ML-DFT-r2SCAN gives Na7SbMg2HgSeO12 (C2) a Young's modulus of 131 GPa.